| crystal | space group | theory | lattice contribution to the thermal conductivity at 300 K (directional average, single isotope per element, r2SCAN + BTE) [W/mK] |
|---|---|---|---|
| Ag₂SiTe₂S | Cmc2₁, No. 36 | ML-r2SCAN | 0.50 |